Estimates for ideal, clean interfaces

estimated r2SCAN+rVV10 run on bcc Ra (110)/fcc Al (110) finished: work of separation = 1.3 J/m2
estimated r2SCAN+rVV10 run on B2 YAg (110)/hexagonal TaB₂ (101̄2) finished: work of separation = 3.3 J/m2
estimated r2SCAN+rVV10 run on cubic In₂O₃ (110)/orthorhombic ScAlO₃ (001) finished: work of separation = 2 J/m2
estimated r2SCAN+rVV10 run on Fd-3m LaNi2(100) on Fm-3m LaN(100) (remark: this method failed a lab check: work of separation) finished: work of separation = 2 J/m2